Estimated by a model fitted to DFT

Formula  Symmetry  System  Method  Remark  Result
hexagonal La2O3  P-3m1  Al on La's site next to Be on La's site  ML-HSE06 hybrid DFT  shallow levels aren't counted  transition level above valence band (+2/+1) 0.69 eV
ferroelectric orthorhombic hafnium oxide  -  complex of substitutional Y on the Hf site and substitutional Si on the O site  ML-HSE06 hybrid DFT  shallow levels aren't counted  transition level above valence band (-2/-3) 3.66 eV
alpha-quartz silica  -  complex of interstitial O and substitutional C on the O site  surrogate HSE06 hybrid DFT  shallow levels aren't counted  transition level above valence band (-2/-4) 7.21 eV
α-alumina  R-3c  complex of the Mn interstitial and substitutional Y on the Al site  ML-estimated HSE06 hybrid DFT  shallow levels aren't counted  transition level above valence band (+1/0) 5.34 eV
diamond cubic silicon  Fd-3m  complex of the Cu interstitial and a Sb substitutional  ML-estimated HSE06 hybrid DFT  shallow levels aren't counted  transition level above valence band (+2/+1) 0.63 eV
wurtzite aluminum nitride  P63mc  complex of substitutional Si on the N site and substitutional Nb on the Al site  ML-predicted HSE06 hybrid DFT  shallow levels aren't counted  transition level above valence band (0/-1) 4.53 eV
4H-SiC  P63mc  P on Si's site next to interstitial Cr  surrogate HSE06 hybrid DFT  shallow levels aren't counted  transition level above valence band (+2/+1) 1.71 eV
HfZrO4  Pc  Ga on Hf's site next to interstitial Be, an ordered alloy  ML-estimated HSE06 hybrid DFT  shallow levels aren't counted  transition level above valence band (+1/-1) 4.54 eV
wurtzite zinc oxide  -  complex of the Mn interstitial and substitutional B on the Zn site  estimated HSE06 hybrid DFT  shallow levels aren't counted  transition level above valence band (+4/+3) 0.38 eV
monoclinic ZrO2  P21/c  C on Zr's site next to Ta on Zr's site  ML-HSE06 hybrid DFT  shallow levels aren't counted  transition level above valence band (+1/-1) 4 eV